compound; symmetry; functional; result
MgNi₃O₆ (magnesium nickel oxide); C2/m; ML-r²SCAN; elastic stiffness C66 93.1 GPa
SrSb₂S; Fmm2; ML-r2SCAN+rVV10; reflectance at a wavelength of 550 nm 47.8 %
Cu₂Ge (copper germanide); Cmce; ML-r²SCAN; resistivity × MFP, worst axis 13.2 ×10⁻¹⁶ Ω m²
Hf₃Ta₁₅Mo₄Pt₈ intermetallic; P4/mmm; ML-r²SCAN; volume per atom 17.2 Å^3/atom